Compound  Space group  System  Method  Result
Cu2Ti5O11  C2/m, no. 12  T = 300 K  ML-r2SCAN+U  lattice thermal conductivity 2.0 W m⁻¹ K⁻¹
Pd14SnTe  P4/mmm  -  ML-r²SCAN  ε_2^inter(1.25 eV) 37